Machine-learning estimates, not calculations

crystal  space group  case  method  result
zircon, ZrSiO4  -  Be at a site normally held by Zr and an empty Zr lattice site on neighbouring sites  ML-predicted HSE06  complex binding energy for total charge -2 1.01 eV
cubic Sc2O3  Ia-3  substitutional Lu on the Sc sublattice next to Mg replacing a Sc atom  ML-HSE06  energy released by the reaction Lu_Sc(0) + Mg_Sc(-1) → Lu_Sc–Mg_Sc(-1) 0.04 eV